# Predictions of a model fitted to DFT for real and hypothetical materials (not calculations)

Task: estimate the ML-r2SCAN+rVV10 result for the silver hexafluorotantalate (10-11) surface (R-3, No. 148).
Answer: E_surf 0.27 J/m²

Q: What does ML-r2SCAN give for the TiSc2O (11-26) surface (R-3m, No. 166)?
A: The work function Φ is 3.17 eV.

Q: What does ML-r2SCAN give for GdAl7Fe6 (Pnma, No. 62)?
A: The bulk resistivity at room temperature is 72 μΩ·cm.

Task: estimate the ML-r2SCAN result for ordered Hf0.75Ti0.25O2 (P-1, No. 2) (at 300 kelvin).
Answer: phonon thermal conductivity of the isotopically pure crystal 4.5 W/(m K)